B39Ni47W14 glass was studied in ML-DFT (r2SCAN) (remark: a learned potential made the glass), where its density equals 10.1 g/cm^3.
Within ML-r2SCAN with HSE06 band edges, B on C's site in Al5C3N (P63/mmc) (in the growth that favours it most) (remark: further charges may be stable) is found to have a midgap formation energy of 0.3 eV.